Estimates, from a fitted model

For each compound: ML-estimated band gap [eV]; ML-estimated volume per atom [Å³]; ML-estimated polycrystalline shear modulus [GPa]
strontium lutetium selenide (SrLu2Se4) = 2.32 26.5 29
Cu1.88Li0.04O0.96N0.12 = 2.33 12.91 18
erbium germanide (ErGe66) = 0.69 22.7 42
lithium cadmium aluminum selenide (LiCd2AlSe4) [I-42m, tetragonal] = 2.73 25.3 17
Zn6Te5Cl2 = 2.17 27.1 17
AsSeI0.97F0.03 = 1.73 30.1 11
Al5Ge(PbS3)4 = 2.44 23.5 18
GeH3F = 7.16 13.20 4.7
Cs2AgBi0.75Sb0.25Br6 = 2.14 36.1 9
SbAsOSe2 = 1.55 22.8 16
sodium hafnium thallium selenide (NaHfTlSe3) = 1.35 26.3 18
cesium cobalt iodide (CsCoI3) = 2.19 38.2 6.1
H2Ti6O12.35C0.65 [C2/m] = 3.11 11.24 55
LiBi3(BrO2)2 = 2.96 18.70 23
CrSBr0.9I0.1 = 1.39 22.5 17
lanthanum cesium ruthenium selenide (La3Cs4RuSe8) = 1.28 34.7 13